TmTl(110) on top of CaMg2Bi2(0001) was studied in ML-r2SCAN+rVV10 with HSE06 band edges (remark: this method failed a lab check; 4f levels left out), where its electron barrier height equals 0.56 eV.
TaAs2(20-1) on top of RbLaS2(0001) was studied in ML-r2SCAN+rVV10 with HSE06 band edges (remark: this method failed a lab check), where its electron barrier height equals 3.08 eV.
Within ML-r2SCAN+rVV10 with HSE06 band edges, LaRu2(110) on top of Sr4As2O(001) (remark: this method failed a lab check) is found to have an electron barrier height of 0.31 eV.
LaH2(110) on top of cubic CdSe(111)A, fit 3 was studied in ML-r2SCAN+rVV10 with HSE06 band edges (remark: this method failed a lab check), where its electron barrier height equals -0.35 eV.
Within ML-r2SCAN+rVV10 with HSE06 band edges, Ta2Se(001) on top of Ba2ZrS4(001) (remark: this method failed a lab check) is found to have an electron barrier height of 0.05 eV.
V(110) on top of tetragonal GeO2(110), fit 3 was studied in ML-r2SCAN+rVV10 with HSE06 band edges (remark: this method failed a lab check), where its electron barrier height equals 0.11 eV.
Within ML-r2SCAN+rVV10 with HSE06 band edges, Fm-3m Cu(100) on R-3m Ba3V2O8(0001) (remark: this method failed a lab check) is found to have an electron barrier height of 2.01 eV.
Within ML-r2SCAN+rVV10 with HSE06 band edges, Pt(100) on top of cubic C(111), fit 3 (remark: this method failed a lab check) is found to have an electron barrier height of 4.34 eV.
IrO2(100) on top of Ba2ZnBi2(010) was studied in ML-r2SCAN+rVV10 with HSE06 band edges (remark: this method failed a lab check), where its electron barrier height equals 0.29 eV.
PdCoO2(01-12) on top of Zn3Mo2O9(001) was studied in ML-r2SCAN+rVV10 with HSE06 band edges (remark: this method failed a lab check), where its electron barrier height equals 1.87 eV.
Within ML-r2SCAN+rVV10 with HSE06 band edges, Pmmn TaNi3(100) on P63/mmc MnTe(0001) (remark: this method failed a lab check) is found to have an electron barrier height of 0.99 eV.
Within ML-r2SCAN+rVV10 with HSE06 band edges, LaRu2(110) on top of ZnSiAs2(100) (remark: this method failed a lab check) is found to have an electron barrier height of 1.05 eV.
ZrN(100) on top of Bi4Te3(10-11) was studied in ML-r2SCAN+rVV10 with HSE06 band edges (remark: this method failed a lab check), where its electron barrier height equals 0.01 eV.
Within ML-r2SCAN+rVV10 with HSE06 band edges, ZrGe(001) on top of TlI(010) (remark: this method failed a lab check) is found to have an electron barrier height of 0.42 eV.
P4/mmm MnPt(110) on P21/m HfS3(001) was studied in ML-r2SCAN+rVV10 with HSE06 band edges (remark: this method failed a lab check), where its electron barrier height equals 0.23 eV.
Bi3Se4(0001) on top of GeS(100) was studied in ML-r2SCAN+rVV10 with HSE06 band edges (remark: this method failed a lab check), where its electron barrier height equals 1.17 eV.